At the ML model of the study of adsorption in HSE06+D4 (starting from r²SCAN's structures) level, a (100)-oriented RhTiAs surface (Pnma, No. 62) shows an E_ads(H) from HSE06+D4 of -0.61 eV.